| Compound | Space group | Case | Method | Remark | Result |
|---|---|---|---|---|---|
| Al alloyed with Pt (T = 900 K) | - | - | ML-r²SCAN | - | Gibbs free energy of grain boundary segregation -0.55 eV |
| amorphous Mg₀.₅₈P₀.₄₂OxNy (N/(N+O) = 0.63) | - | - | ML-r²SCAN+rVV10 | a learned potential made the glass | ΔE_form -1.71 eV per atom |
| SnCd₅ | P6̄m2 | (112̄0) slab | ML-r²SCAN | - | γ_surf 0.39 J m-2 |
| In₀.₄₃₇₅Al₀.₃₁₂₅Ga₀.₂₅As/In₀.₂₅Al₀.₄₃₇₅Ga₀.₃₁₂₅As heterojunction grown on In₀.₃₁₂₅Ga₀.₆₈₇₅As(001) | - | - | ML-HSE06 + spin-orbit coupling | this method failed a lab check | valence band discontinuity ΔE_v (positive if higher in the first layer) 0.09 eV |